ML estimates.

Formula & Symmetry & Theory & Largest longitudinal open-circuit electric field per unit uniaxial stress [mV m/N] \\
\hline
Cd8Ge3Te3Se8 & C2 & ML-r²SCAN & 52 \\